| formula | method | remark | unrelaxed work of separation [J/m²] |
|---|---|---|---|
| amorphous ZrO₂–YSi₃ interface | ML-DFT-r2SCAN | a learned potential made the glass | 2.1 |
| amorphous HfSiO₄–Tl interface | ML-DFT-r2SCAN | a learned potential made the glass | 0.2 |
| amorphous Al₂O₃–crystalline Pd₃Cd interface | ML-DFT-r2SCAN | a learned potential made the glass | 1.0 |
| amorphous Al₂O₃–Bi₃Ru interface | ML-DFT-r2SCAN | a learned potential made the glass | 0.1 |
| amorphous HfO₂–Re₃Hf interface, with 4.5 O/nm² at the interface | ML-DFT-r2SCAN | a learned potential made the glass | 3.7 |
| amorphous ZrO₂–largely disordered Ca₃Pt interface | ML-DFT-r2SCAN | a learned potential made the glass | 3.5 |
| crystalline V3Ag on amorphous HfO2 | ML-DFT-r2SCAN | a learned potential made the glass | 3.0 |
| amorphous ZrO₂–Hf₃Ag interface, with 4.5 O/nm² at the interface | ML-DFT-r2SCAN | a learned potential made the glass | 4.0 |
| amorphous HfSiO₄–crystalline Mo₃WN₄ interface | ML-DFT-r2SCAN | a learned potential made the glass | 1.3 |
| amorphous ZrO₂–largely disordered AlLu interface, with 2 O/nm² at the interface | ML-DFT-r2SCAN | a learned potential made the glass | 4.4 |
| amorphous ZrO₂–largely disordered PtCu interface, with 4.5 O/nm² at the interface | ML-DFT-r2SCAN | a learned potential made the glass | 2.3 |
| amorphous Al₂O₃–Ni₃Zr interface | ML-DFT-r2SCAN | a learned potential made the glass | 2.2 |
| crystalline WZr on amorphous ZrO2 | ML-DFT-r2SCAN | a learned potential made the glass | 4.1 |
| amorphous HfO₂–largely disordered ScTa interface, with 4.5 O/nm² at the interface | ML-DFT-r2SCAN | a learned potential made the glass | 4.0 |
| Hf3Ta on amorphous Al2O3 | ML-DFT-r2SCAN | a learned potential made the glass | 4.0 |
| amorphous HfSiO₄–W₃N interface | ML-DFT-r2SCAN | a learned potential made the glass | 1.4 |
| amorphous Al₂O₃–IrPb interface | ML-DFT-r2SCAN | a learned potential made the glass | 0.3 |
| amorphous HfO₂–SrTi interface | ML-DFT-r2SCAN | a learned potential made the glass | 2.9 |
| amorphous SiO₂–crystalline TiZrN₂ interface | ML-DFT-r2SCAN | a learned potential made the glass | 1.1 |
| largely disordered Zr3Tc on amorphous HfSiO4 | ML-DFT-r2SCAN | a learned potential made the glass | 3.1 |
| amorphous SiO₂–AuIr interface | ML-DFT-r2SCAN | a learned potential made the glass | 0.1 |
| amorphous HfO₂–Ir₃Sr interface | ML-DFT-r2SCAN | a learned potential made the glass | 2.3 |
| crystalline TaZrC2 on amorphous ZrO2 | ML-DFT-r2SCAN | a learned potential made the glass | 2.1 |
| crystalline NiW on amorphous ZrO2 | ML-DFT-r2SCAN | a learned potential made the glass | 3.1 |
| crystalline MoZrC2 on amorphous ZrO2 with 7 O/nm² between them | ML-DFT-r2SCAN | a learned potential made the glass | 3.1 |
| amorphous HfSiO₄–Ti₃Ta interface | ML-DFT-r2SCAN | a learned potential made the glass | 3.2 |
| amorphous SiO₂–Co₃Y interface | ML-DFT-r2SCAN | a learned potential made the glass | 2.2 |
| amorphous Al₂O₃–WTi interface | ML-DFT-r2SCAN | a learned potential made the glass | 3.5 |
| amorphous Al₂O₃–LaBa interface | ML-DFT-r2SCAN | a learned potential made the glass | 2.5 |
| AlOs on amorphous ZrO2 | ML-DFT-r2SCAN | a learned potential made the glass | 2.7 |
| amorphous HfSiO₄–crystalline Hf₃TaN₄ interface | ML-DFT-r2SCAN | a learned potential made the glass | 0.7 |
| amorphous HfO₂–AuHf interface, with 4.5 O/nm² at the interface | ML-DFT-r2SCAN | a learned potential made the glass | 4.1 |